# Estimates from a network trained on simulations for known or invented materials

ML-r2SCAN+rVV10 predicts that Se8H4MnO4 (space group No. 13) (remark: without LO-TO splitting) has a top optical phonon of 3361 cm-1. ML-r2SCAN+rVV10 predicts that Ag2RaSiTe2Se2 (space group No. 5) (remark: without LO-TO splitting) has a top optical phonon of 407 cm-1. ML-r²SCAN gives Ca3ZnSi5Ru3Pt3 (space group P4/mmm) (remark: without LO-TO splitting) a top optical phonon of 396 cm-1. ML-r²SCAN predicts that Al3MgGeN5 (space group No. 6) (remark: without LO-TO splitting) has a top optical phonon of 816 cm-1. ML-r²SCAN gives VCuAgO4 (space group No. 74) (remark: without LO-TO splitting) a top optical phonon of 839 cm-1. ML-r²SCAN predicts that PdLi2F6 (space group No. 1) (remark: without LO-TO splitting) has a top optical phonon of 630 cm-1. ML-r²SCAN predicts that V2O11S2 (space group No. 198) (remark: without LO-TO splitting) has a top optical phonon of 1309 cm-1. ML-r²SCAN predicts that Ni6ZnAl (space group Fm-3m) (remark: without LO-TO splitting) has a top optical phonon of 338 cm-1. ML-r2SCAN+rVV10 predicts that Ba6Te3SeS2 (space group No. 4) (remark: without LO-TO splitting) has a top optical phonon of 188 cm-1. ML-r²SCAN gives KSn2(AsO4)3 (space group R-3) (remark: without LO-TO splitting) a top optical phonon of 986 cm-1. ML-r²SCAN predicts that Sr6N2Te3 (space group R-3c) (remark: without LO-TO splitting) has a top optical phonon of 437 cm-1. ML-HSEsol predicts that HgZnSi2P4 (space group I-4) (remark: without LO-TO splitting) has a top optical phonon of 498 cm-1. ML-r²SCAN gives BaCrO4 (space group P21/c) (remark: without LO-TO splitting) a top optical phonon of 967 cm-1. ML-r2SCAN+rVV10 gives SrMg2S3 (space group R-3m) (remark: without LO-TO splitting) a top optical phonon of 355 cm-1. ML-r2SCANh gives Sr3Tc2O7 (space group C2/m) (remark: without LO-TO splitting) a top optical phonon of 784 cm-1. ML-r²SCAN predicts that Ba2YBiO6 (space group R-3) (remark: without LO-TO splitting) has a top optical phonon of 697 cm-1. ML-r²SCAN gives Si2BO (space group No. 122) (remark: without LO-TO splitting) a top optical phonon of 879 cm-1. ML-HSE predicts that Ca2GeTiO6 (space group No. 225) (remark: without LO-TO splitting) has a top optical phonon of 862 cm-1. ML-r2SCAN+rVV10 predicts that SiO4Se (space group No. 19) (remark: without LO-TO splitting) has a top optical phonon of 1099 cm-1. ML-r2SCAN+U gives MoYO4 (space group No. 65) (remark: without LO-TO splitting) a top optical phonon of 793 cm-1. ML-r²SCAN gives Al2Be4O7 (space group No. 20) (remark: without LO-TO splitting) a top optical phonon of 976 cm-1. ML-r2SCAN+rVV10 predicts that Ge2N3H (space group Cmc21) (remark: without LO-TO splitting) has a top optical phonon of 3233 cm-1. ML-r²SCAN predicts that C10H10S8 (space group No. 2) (remark: without LO-TO splitting) has a top optical phonon of 2989 cm-1. ML-r²SCAN predicts that Hf2Nd2O7 (space group No. 227) (remark: without LO-TO splitting) has a top optical phonon of 775 cm-1.